Estimates, from a fitted model

Table. ML-estimated Debye temperature [K].
PtNiO [Pnma] 282
Ca0.02Cd0.98O 341
Pb0.9Sn0.1Se0.68Te0.32 [Fm-3m, #225] 174
KOSeN 191
Pb2Pd2Sr 153
ZnCr0.8Fe1.2O4 550
YCu2Si2 451
Tl3AsSe4 112
Nd4Sb2Te11Se22 173
NbPPt3 239
HfSb12Ru4 271
Cu2Zr 307
Fe4Yb3Ge13 296
Bi3Te3O2 151
HfCu3.88Ag1.12 297
CaGeFe 319
Sc3BaPd2Se2S2 269
TbSi3AsRu2C 382
Hg2Ir2O7 290
Ba0.94Sn0.06Sr2Bi2 159
AgLaCs2Sb4 161
Pt7Ti3 319
Co3Sr2P2S2 335
V0.79Nb0.21 [Im-3m, #229] 325
Ni3Mn2Ge [P-3m1, #164] 338
CsCSNi 188
EuGa2Ni 258
BaCo10Sb6 312
CuLuSb2 202
CuSe0.8Te0.2 210
LaPrS3 287
Ni5Al2P 411